Formula & Space group & Method & Compression modulus [GPa] \\
\hline
Li2BaTi3O8 & P4332, cubic & ML-DFT (r2SCAN) & 112 \\